Estimates, from a fitted model

# ML-estimated band gap energy [eV]; ML-estimated volume modulus [GPa]; ML-estimated thermal conductivity [W/(cm K)]; ML-estimated enthalpy of formation [eV/atom]
Li3S4Ta: 3.29 22 0.0226 -1.34
Ce2O2Se: 2.27 90 0.0355 -3.43
Al2Ga2O8Ti: 3.76 160 0.0375 -2.91
AgAl3Sb2Te2: 1.43 48 0.0259 -0.35
Li0.03Na0.97SmTe2: 1.94 30 0.0139 -1.51
Cd2S4Sn: 2.17 49 0.0144 -0.66
Zn0.97Al0.03O: 3.35 140 0.239 -1.86
PS2Tl: 2.41 18 0.0113 -0.33
CsH2I3O9: 4.11 24 0.0078 -0.73
BaCuNdSe3: 1.94 48 0.0110 -1.80
Ag2In2S6Sn: 1.71 51 0.0086 -0.53
K2Zn0.25Cd0.75Te2: 2.58 18 0.0073 -0.97
ReSeTe: 0.80 76 0.066 -0.33
Ag2HgGeTe4: 0.39 42 0.0067 -0.11
CCuLi3O7P (P2_1/m): 3.58 56 0.0230 -2.11
NaF0.04Br0.96: 6.98 21 0.0214 -1.89
AgCs2Sb: 1.38 14 0.0063 -0.45
Hf0.97Ge0.03SiO4: 7.65 250 0.108 -3.54
CeErS2.96O0.04: 1.36 80 0.0112 -2.40
Rb1.8Cs0.2NaYBr6: 5.17 15 0.0057 -2.11
CuMnRbS3: 0.93 32 0.0111 -0.86
Ag4KO10V3: 2.33 63 0.0084 -1.67
ZrAg2Si2Se5: 1.54 37 0.0093 -0.69
S3Tl2: 1.67 24 0.0074 -0.24
PdIn0.4Al1.6PbS5: 1.63 38 0.0112 -0.87
Ba2NiO7Si2: 4.76 100 0.0275 -3.01
BrCl3La4O4: 5.49 74 0.0261 -3.52
Li2In2Si0.95Sn0.05S6: 3.56 34 0.0210 -1.03
AgBr2O8V: 2.20 30 0.0099 -0.49
Na2Ga2SiSe6: 2.90 26 0.0095 -0.93
Al0.1Ga1.9O3 (C2/m): 4.97 190 0.102 -2.32
In0.6B0.4As: 0.74 80 0.055 -0.05